# Properties predicted by machine learning for possibly hypothetical materials (not calculations)

[ML-r2SCAN+rVV10] monoclinic AsI in C2/m: longitudinal sound speed = 2.52 km/s
[ML-DFT (r2SCAN)] orthorhombic strontium yttrium cobalt silicide (SrYCoSi3) in Fmmm: longitudinal sound speed = 6.07 km/s